ZrTaO3F3 (Pnma); ML-GW (G0W0@HSE06); estimated band gap: 6.65 eV
MgPd on amorphous HfO2; ML-r²SCAN (remark: a learned potential made the glass); unrelaxed work of separation: 1.93 J/m²
amorphous Ge26Sb19Si16Se39; ML-r²SCAN+rVV10 (remark: a learned potential made the glass); density: 4.52 g/cm³
Al (Fm-3m), isolated Ca solute atom; ML-r²SCAN; heat of solution from its element: 0.26 eV
Ca2F5 (Ibam), (1 2 1) face; ML-r²SCAN; surface energy: 0.48 J/m²
Ag8Zn2Al (C2/m); ML-r²SCAN; shear modulus: 26.9 GPa
Cs2CaYbSb2 (P-4m2); ML-r²SCAN+rVV10 (remark: without LO-TO splitting); highest zone-center phonon frequency: 185 cm⁻¹
Ba2Sb7Br (P21/m); ML-r²SCAN; shear modulus: 10.5 GPa
Ba3In4Ge2 (C2/m), (1 0 1) face; ML-r²SCAN; work function: 3.27 eV
K0.5Ag0.5TaO3/K0.5Ag0.5SbO3 heterostructure grown on KTaO3(001); an ML model of a dielectric-dependent hybrid with spin–orbit coupling (remark: this method failed a lab check); electron barrier from the first layer into the second: -2.17 eV
trigonal CaZn2As2(0001) contacted by hexagonal Ni3N(10-11), fit 2; ML-r²SCAN+rVV10 with HSE06 band edges (remark: this method failed a lab check); electron barrier: 0.78 eV
ScGdAl2 (P4/mmm); ML-r²SCAN; plasma frequency: 3.41 eV
Fr2CrTe2 (Pmmn), (100) surface; ML-r²SCAN+rVV10; surface energy: 0.25 J/m²
SrB2O4 (P21/c), neutral O vacancy, O-rich; ML-r²SCAN; formation energy: 6.49 eV
amorphous Hf0.51Zr0.37La0.12O0.91N0.687; ML-r²SCAN+rVV10 (remark: a learned potential made the glass); density: 7.83 g/cm³
PbMgO3 (R3c), (11-20) surface; ML-r²SCAN; ionization potential: 7.06 eV
Sc2Si2O7 (Pnma); ML-r²SCAN; static dielectric constant: 10.6
Ga2RhPd3 (Pmm2); ML-r²SCAN; formation energy: -0.53 eV per atom
NiGa (P6/mmm), (20-21) surface; ML-r²SCAN; work function: 4.55 eV
amorphous Sn27Sb16Te38Se19; ML-r²SCAN+rVV10 (remark: a learned potential made the glass); formation energy: -0.14 eV/atom
Ca3LaZn3H20Os (Cmcm); ML-r²SCAN; hole mass: 2.37 m_e
SrAlB3O7 (P3m1); ML-GW (G0W0@r²SCAN); estimated band gap: 9.13 eV
MnTe2 (Pa-3), (1 1 0) face; ML-r²SCAN; ionization potential: 5.13 eV
tetragonal ZrO2(101)/tetragonal CuInSe2(110); ML-r²SCAN+rVV10 with HSE06 band edges; valence offset (film less substrate): -3.14 eV
MgSe/Al0.625Ga0.375Sb heterostructure grown on AlAs0.125Sb0.875(001); ML-HSE06 with spin–orbit coupling (remark: this method failed a lab check); electron barrier from the first layer into the second: 0.25 eV
Sr2BiTaO6 (P4mm), (1 1 0) face; ML-r²SCAN; ionization potential: 5.33 eV
LuCl3 (Pm-3m); ML-r²SCAN+rVV10; shear modulus: 14.1 GPa
hexagonal CaTa4O11(11-20) contacted by cubic HfN(100); ML-r²SCAN+rVV10 with HSE06 band edges (remark: this method failed a lab check); electron barrier: 0.59 eV
fcc Cu, isolated Al solute atom; ML-r²SCAN; heat of solution from its element: -0.76 eV
amorphous Co94Al6 oxide; ML-r²SCAN (remark: a learned potential made the glass); static dielectric constant: 13.3
Zr2Al36InGa3 (P63), (11-20) face; ML-r²SCAN; surface energy: 0.94 J/m²
ZnPbO3·5H2O (P1); ML-r²SCAN+rVV10; shear modulus: 17.7 GPa